Compound; Symmetry; Theory; Hole density of states mass [m_e]
monoclinic CaCo(SO4)2; #5; ML-r2SCAN+U; 9
orthorhombic BiTl2Se4I; #62; ML-r2SCAN+rVV10; 2.5
monoclinic NpZrS4; #12; ML-r2SCAN+rVV10; 4
trigonal BaMgZnAgRuF12; #163; ML-r2SCAN; 14
C2H4N5NaO6; C2/c; ML-r2SCAN+rVV10; 11
rhombohedral YSiS3; #148; ML-r2SCAN+rVV10; 6
Rb2Li2BeZnSe4; R3; ML-r2SCAN; 3.1
tetragonal C24H28LiN8PrS4; #82; ML-r2SCAN+rVV10; 10
monoclinic Cu2ZnGeTe2Se2; #5; ML-HSE06+SOC; 0.5
rhombohedral Cs2Ca(TeO3)2; #166; ML-r2SCAN; 13
La2AsBiO7; Cm; ML-r2SCAN; 5
ZnIn2Se4; P-42m; ML-r2SCAN+rVV10; 1.7
monoclinic Fr5Mn2CrF16; #15; ML-r2SCAN+U; 14
monoclinic LiBaUN3; #11; ML-r2SCAN; 2.9
orthorhombic Sr14Al2Sb9As3; #59; ML-r2SCAN+rVV10; 1.1
monoclinic B3H5AgOS2; #14; ML-r2SCAN+rVV10; 5